Neural-network predictions

At the ML-r²SCAN level, the Co host with In solute at T = 700 K shows a Gibbs free energy of grain boundary segregation of -0.68 eV.

According to ML-r2SCAN+rVV10 with HSE06 band edges, N on S's site in Ga2S3 (I-42d) (remark: further charges may be stable) has a (0/-) charge transition level above the VBM of 0.74 eV.

At the ML-r2SCAN+U+rVV10 level, LiMn2Cr3O8 (P2/c, no. 13) shows a predicted VBM–CBM gap of 1.06 eV.

At the ML-r2SCAN+rVV10 level, TaVS4 (P2/m, no. 10) shows a bulk elastic modulus of 40.2 GPa.

At the ML-HSE level, a cobalt-for-strontium substitution (Co_Sr) in Sr3Zn2O5 (C2, no. 5) (remark: further charges may be stable) shows a (0/-) charge transition level above the VBM of 3.00 eV.

At the ML-r2SCAN+rVV10 level, CdSnAs2 (I-42d, no. 122) (at 300 K) shows an isotopically pure lattice thermal conductivity of 7.8 W m-1 K-1.

At the ML-r2SCAN+rVV10 level, oP10-CrB4(101) covered by monoclinic HfSe3(001) (remark: this method failed a lab check) shows a work of separation per unit area of 0.78 J/m2.

At the ML-r2SCAN+U level, Ba3Mn2IrO9 (R-3m, no. 166) (remark: without LO-TO splitting) shows a top zone-centre optical mode of 713 cm⁻¹.

At the ML-r2SCAN+rVV10 level, C14H12N2O5 (P-1, no. 2) shows a predicted VBM–CBM gap of 2.28 eV.

At the ML-r²SCAN level, a (001)-oriented surface of Ti5ScSi3 (C2/m, no. 12) shows a workfunction of 3.51 eV.

At the ML-r²SCAN level, GdPd (Pm-3m, no. 221) shows a rigidity modulus of 28.3 GPa.

According to ML-r²SCAN, SrMgAgSn2 (I-4m2, no. 119) has a rigidity modulus of 27.2 GPa.